Rough figures, taken from calculations and perturbed at random

At the approximate HSE06 level, a vacancy on the O site in θ-Al2O3 shows a thermodynamic +2/0 level above the valence band of 3.52 eV.
At the approximate HSE06 level, one Ta atom in place of a host Hf atom immediately neighbouring the Mg_Hf substitutional defect in HfO2 [Pca21] shows a binding energy (positive if they attract) (Mg_Hf(-2) + Ta_Hf(0) → Mg_Hf–Ta_Hf(-2)) of 0.41 eV.
At the approximate HSE06 level, S at an O site in bixbyite In2O3 (remark: the host may rearrange around S_O(+6); S_O(+6) may not be converged; the host may rearrange around S_O(+4); S_O(+4) may not be converged) shows a thermodynamic charge transition level (+6/+4) from the valence band of 0.32 eV.
According to approximate HSE06, the F_i defect in the first coordination shell of Zn at a site normally held by Si in diamond cubic Si [Fd-3m] has a transition level for +1/0 relative to the VBM of 0.27 eV.
At the approximate HSE06 level, Ga at a Hf site next to a N_O substitution in Hf0.5Zr0.5O2 in hafnia's polar orthorhombic form, with Hf and Zr in alternate (001) planes shows a binding energy (positive if they attract) (Ga_Hf(-1) + N_O(+4) → Ga_Hf–N_O(+3)) of 2.59 eV.
At the approximate HSE06 level, the 0 state of Pd interstitial in GaAs (zinc-blende) shows a rate-limiting migration barrier (in all three dimensions) of 0.26 eV.
At the approximate HSE06 level, a nearest-neighbor pair of fluorine in place of one oxygen atom and aluminum on the gallium site in InGaZnO4 [P2/m] (an ordered alloy) shows a binding energy for Al_Ga(0) + F_O(+1) → Al_Ga–F_O(+1) of -0.19 eV.
At the approximate HSE06 level, the O_C-Sc_Si complex in 4H-SiC shows a Fermi-level-dependent binding energy at mid-gap of 2.47 eV.
According to approximate r2SCAN, migration of interstitial Ni in BeO [P63mc] (wurtzite, charge +2, unpaired electrons: 2) has a migration barrier (within the (0 0 1) plane) of 1.36 eV.
According to approximate HSE06, Al at a Zn site next to a vacant Zn site in sphalerite ZnSe (remark: the host may rearrange around Al_Zn–v_Zn(+1)) has a +1/0 level, VBM-referenced of 0.42 eV.
At the approximate r2SCAN level, the +1 state of Fe interstitial in GaN [P63mc] (wurtzite, unpaired electrons: 3) shows a migration barrier (within the (0 0 1) plane) of 0.38 eV.
At the approximate HSE06 level, the Hf_Zr substitutional defect in the first coordination shell of the Hf_Zr substitutional defect in monoclinic ZrO2 shows a binding energy, neutral complex from neutral partners of 0.34 eV.